Approximate values from a learned model for materials that may not exist (not simulated directly).

crystal, space group, method, enthalpy of formation [eV/atom]
trigonal Cs1 S2 Te1 Zr2, P-3m1, ML-r2SCAN, -1.53
monoclinic Ag1 Ba1 Cl8 Cu2, Pm, ML-r2SCAN+U, -1.20
tetragonal Cu1 Hg2 Si1 Te4, I-4, ML-r2SCAN+rVV10, -0.06
cubic As1 Cr1 Sc1, F-43m, ML-r2SCAN, -0.67
trigonal Lu6 Mg4 Mn12 O29, P-3m1, ML-r2SCAN+U+rVV10, -2.74
V12PdPt3, Pmmm, ML-r2SCAN, -0.39
orthorhombic As1 K2 Li4 P1, Pmm2, ML-r2SCAN+U, -0.71
hexagonal Ac1 H12 Ho3 O12, P-6, ML-r2SCAN+U, -2.16